crystal, space group, theory, direct optical absorption coefficient α at λ = 589 nm [per μm]
LiK2FrCl4, Cmcm, ML-r2SCAN+rVV10 shifted to the HSE06 gap, 0
MoFeLaAgO6, Pc, ML-r2SCAN+U shifted to the HSE06 gap, 6
Ho2Bi5F21, P-1, ML-r2SCAN shifted to the HSE06 gap, 0
PdIrTlF6, C2, ML-r2SCAN shifted to the HSE06 gap, 0
ZrTiGeO6, P42nm, ML-r2SCAN shifted to the HSE06 gap, 0
C2H6TlIS, P2_1/c, ML-r2SCAN+rVV10 shifted to the HSE06 gap, 0
Ge9H4Te4, C2/c, ML-r2SCAN+rVV10 shifted to the HSE06 gap, 44
SrCrReV3O12, R-3, ML-r2SCAN+U shifted to the HSE06 gap, 4